compound & space group & theory & estimated direct band gap deformation potential ∂Eg,dir/∂ln V [eV] \\
\hline
orthorhombic Sr2Ge3O3S2 & Pbam, No. 55 & ML-r²SCAN & 1.28 \\